These calculated values have been blurred a little, so none is exact

Crystal & Symmetry & Case & Functional & Remark & Result \\
\hline
2H-MoS2 & P63/mmc & first-neighbour pair formed by the V_Mo defect and Se on the S sublattice & approximate HSE06 & Se_S–v_Mo(-3) may not be converged; v_Mo(-3) may not be converged & binding energy associated with Se_S(0) + v_Mo(-3) → Se_S–v_Mo(-3) 0.43 eV \\
InGaAs2 & P-4m2 & interstitial chromium diffusion, ordered zinc-blende, charge +1, unpaired electrons: 5 & approximate r2SCAN & - & migration enthalpy (within the (0 0 1) plane) 0.34 eV \\
hcp Ti & - & Pd_Ti + V_Ti complex & approximate r2SCAN & - & migration barrier (within the (0 0 1) plane) 0.61 eV \\
alpha-quartz SiO2 & - & vacant Si site next to substitutional P on the Si site & approximate HSE06 & P_Si–v_Si(+1) may not be converged & +1/0 level, VBM-referenced 2.14 eV \\